| Formula | Space group | Theory | Interband ε2 at 3 eV |
|---|---|---|---|
| Tb4CoY | F-43m | ML-r2SCAN | 12.3 |
| Rh4Zn | R-3m | ML-r2SCAN | 14.4 |
| LaAl2GaGe | I4mm | ML-r2SCAN | 19.7 |
| La5S4 | R-3m | ML-r2SCAN | 3.88 |
| NiSn2Te3 | P6_3/mmc | ML-r²SCAN+rVV10 | 18.2 |
| La3Au4Zn2 | C2/m | ML-r2SCAN | 6.36 |
| Al4Zn6Sn5Pt5 | Cc | ML-r2SCAN | 17.3 |
| SiNbS2 | P6_3/mmc | ML-r2SCAN | 11.4 |
| Sr5Mg9In9Ga6Ag6 | P4/mmm | ML-r2SCAN | 12.3 |
| Sc10Al4CoRh4 | P-3 | ML-r2SCAN | 13.6 |
| ScNi2Al5 | Immm | ML-r2SCAN | 18.0 |
| Ti6GaSn | R3m | ML-r2SCAN | 15.2 |